Surrogate-model predictions

C2/m CuAl(10-1) on R3m KBrO3(11-20) by ML-predicted r2SCAN+rVV10 (remark: this method failed a lab check: work of separation) => work of separation (WoS) 4 J/m2
Al(001) on TiSi(210) (FeB structure) by ML-predicted r2SCAN+rVV10 (remark: this method has passed no lab check, and failed one on pairs that react) => interfacial cleavage energy 2.2 J/m2
Pm-3m LaCd(100) on P6/mmm NbB2(0001) by ML-predicted r2SCAN+rVV10 => work of separation (WoS) 3.9 J/m2
Fm-3m Pd(110) on Fd-3m Co3O4(110) by ML-predicted r2SCAN+rVV10 (remark: this method failed a lab check: work of separation) => work of separation (WoS) 2.2 J/m2
C(110) (diamond structure)–CuAu(101) interface by ML-predicted r2SCAN+rVV10 (remark: this method failed its lab check) => interfacial cleavage energy 2.5 J/m2
P6/mmm YSi$_{2}$(10$\bar{1}$0)/Fd$\bar{3}$m C(100) interface by ML-predicted r2SCAN+rVV10 (remark: this method failed a lab check: work of separation) => work of separation (WoS) 3.6 J/m2
Pbam Ru5Si3(010) on Fd-3m ZrMo2(100) by ML-predicted r2SCAN+rVV10 => work of separation (WoS) 5.1 J/m2
Fm$\bar{3}$m HfO$_{2}$(111)/Fm$\bar{3}$m Rb$_{2}$TeCl$_{6}$(111) interface by ML-predicted r2SCAN+rVV10 => work of separation (WoS) 0.4 J/m2
P6$_{3}$/mmc C(0001)/Fddd SrN$_{6}$(113) interface by ML-predicted r2SCAN+rVV10 (remark: this method failed a lab check: work of separation) => work of separation (WoS) 0.3 J/m2
P31c Ge$_{3}$N$_{4}$(10$\bar{1}$0)/F$\bar{4}$3m TiNiSn(110) interface by ML-predicted r2SCAN+rVV10 => work of separation (WoS) 3.4 J/m2
P6$_{3}$/mmc Zn(0001)/P$\bar{3}$m1 CaZn$_{2}$As$_{2}$(0001) interface by ML-predicted r2SCAN+rVV10 (remark: this method failed a lab check: work of separation) => work of separation (WoS) 0.9 J/m2
Fm$\bar{3}$m NaF(100)/I4/mmm Ca$_{4}$Bi$_{2}$O(001) interface by ML-predicted r2SCAN+rVV10 => work of separation (WoS) 0.6 J/m2
P42/mnm MgF2(100) on P42/nmc ZrO2(101) by ML-predicted r2SCAN+rVV10 => work of separation (WoS) 1.1 J/m2
P6$_{3}$/mmc MnAs(10$\bar{1}$0)/I4/mcm Mo$_{2}$B(001) interface by ML-predicted r2SCAN+rVV10 => work of separation (WoS) 3.2 J/m2
P6$_{3}$/mmc Tl(10$\bar{1}$0)/Pmc2$_{1}$ InGaN$_{2}$(010) [wurtzite (10-10)] interface by ML-predicted r2SCAN+rVV10 (remark: this method failed a lab check: work of separation) => work of separation (WoS) 1.4 J/m2
P42/mnm TaO2(110) on P63/mmc NiAs(10-11) by ML-predicted r2SCAN+rVV10 => work of separation (WoS) 1.4 J/m2